{"formula": "BaHgSe2", "sg": "Pmc21", "case": "Mn on Hg's site, in the growth that favours it most", "xc": "ML-r²SCAN+rVV10 with HSE06 band edges", "remark": "further charges may be stable", "formation energy with Fermi level at valence band top (charge +1) [eV]": -0.28}
{"formula": "BaScBi", "sg": "I4/mmm", "xc": "ML-r²SCAN+rVV10", "width of hyperbolic range [eV]": 0.000}
{"formula": "Rh5Nb4Mg", "sg": "P4/mmm, No. 123", "xc": "ML-r²SCAN", "least unscreened plasma energy over polarisations [eV]": 5.59}
{"formula": "NiAg2(NH3)2(CN)4", "sg": "P-1, No. 2", "xc": "ML-r²SCAN+rVV10", "vibrational free energy (100 K) [meV/atom]": 161.2}